Approximate values: calculated results with some random noise added.

Here the work of separation for PtSn(10-11)/ZrSiO₄(100) (remark: this method failed a lab check: work of separation) is given by approximate r2SCAN+rVV10 as about 0.9 J/m².
Within approximate r2SCAN+rVV10, the work of separation for Ag₅SbS₄(010)/Bi₂Te₃(0001) comes to 0.2 J/m².
The entry for the oxygen-vacancy pair (O_F–Va_F) in alpha-calcium fluoride records the approximate DFT-HSE06 transition level ε(0/−1) measured down from the CBM as 1.1 eV.
The table lists the approximate DFT-r2SCAN 3D migration energy barrier E_m for diffusion of zinc-site magnesium via zinc vacancies in zinc-blende ZnS (F-43m, -2 charge state) as about 2.00 eV.
The approximate DFT-r2SCAN value of the E_a for diffusion for diffusion of niobium-site manganese via niobium vacancies in Nb (niobium) is about 3.56 eV.
